Surrogate-model predictions

Compound  Method  Remark  Result
Os(0001) in contact with B-terminated MgB2(0001) (aluminium diboride structure)  surrogate r2SCAN+rVV10  this method has passed no lab check, and failed one on pairs that react  ideal work of separation (W_sep) 5.56 J/m2
cubic AgBr(110) grown on cubic Ca2Ta2O7(110)  surrogate r2SCAN+rVV10  -  separation work 0.42 J/m2
tetragonal CrO2(101) grown on orthorhombic PdSi(011)  surrogate r2SCAN+rVV10  -  separation work 2.3 J/m2
cubic DyH2(110) grown on cubic LiZn(111)  surrogate r2SCAN+rVV10  -  separation work 1.19 J/m2
Pm-3m NbIr3(110) on I-4 Zr3Te(100)  surrogate r2SCAN+rVV10  -  separation work 4.8 J/m2
tetragonal NbAs(101) grown on monoclinic V2O5(001)  surrogate r2SCAN+rVV10  this method failed a lab check: work of separation  separation work 2.54 J/m2
tetragonal W5Si3(101) grown on cubic YAg(100)  surrogate r2SCAN+rVV10  -  separation work 3.73 J/m2
Fd-3m PrPt2(111) on Fm-3m ThN(111)  surrogate r2SCAN+rVV10  -  separation work 3.12 J/m2
cubic Ir2P(100) grown on cubic MgCu2(100)  surrogate r2SCAN+rVV10  -  separation work 3.73 J/m2
orthorhombic Ru2Si(001) grown on cubic V(100)  surrogate r2SCAN+rVV10  -  separation work 4.99 J/m2
orthorhombic CoB(110) grown on cubic TiN(100)  surrogate r2SCAN+rVV10  -  separation work 2.61 J/m2
tetragonal Nb5Ge3(211) grown on trigonal NiTe2(0001)  surrogate r2SCAN+rVV10  -  separation work 1.98 J/m2
cubic Ir(100) grown on rhombohedral NaTmS2(10-14)  surrogate r2SCAN+rVV10  this method failed a lab check: work of separation  separation work 2.19 J/m2
P4/mcc TaTe4(100) on I4/mmm In(001)  surrogate r2SCAN+rVV10  -  separation work 0.66 J/m2
cubic Au(111) grown on cubic La2Zr2O7(110)  surrogate r2SCAN+rVV10  this method failed a lab check: work of separation  separation work 0.65 J/m2
P63/mmc Tc(0001) on Pm-3m LaSn3(111)  surrogate r2SCAN+rVV10  -  separation work 2.84 J/m2